| formula | symmetry | theory | percentage of solar radiation absorbed by an opaque slab [%] |
|---|---|---|---|
| Mn2PdPt | Cmmm | ML-DFT (r2SCAN) | 40.1 |
| LaAu2Ga2 | P4/nmm, tetragonal | ML-DFT (r2SCAN) | 38.1 |
| ordered Ti0.5Zr0.5Al | Fm-3m, cubic | ML-DFT (r2SCAN) | 43.8 |
| LaFe4Ni2 | P42/mnm, tetragonal | ML-DFT (r2SCAN) | 38.6 |
| Sr2Pd4Cu3Sn | P-4m2 | ML-DFT (r2SCAN) | 37.6 |
| Zr5PtSb3 | P63/mcm, hexagonal | ML-DFT (r2SCAN) | 44.7 |
| Hf3Y | P21/m, monoclinic | ML-DFT (r2SCAN) | 43.0 |
| Ca3In12Ni | P4/mmm, tetragonal | ML-DFT (r2SCAN) | 19.5 |
| VMn2 | Immm, orthorhombic | ML-DFT (r2SCAN) | 46.2 |
| Sc2AlSi2 | P4/mbm, tetragonal | ML-DFT (r2SCAN) | 46.8 |
| MnCu4Zn3 | R-3m, rhombohedral | ML-DFT (r2SCAN) | 26.9 |
| Mg6Ag3Sn4RuAu18 | Amm2 | ML-DFT (r2SCAN) | 26.7 |
| BaSr2Ti2Al3 | P63/mmc, hexagonal | ML-DFT (r2SCAN) | 46.8 |
| Sr6TaN | C2/m, monoclinic | ML-r2SCAN+rVV10 | 47.7 |
| V2S3 | P21/m | ML-r2SCAN+rVV10 | 63.5 |
| Zr4CPN2 | P-6m2, hexagonal | ML-DFT (r2SCAN) | 45.0 |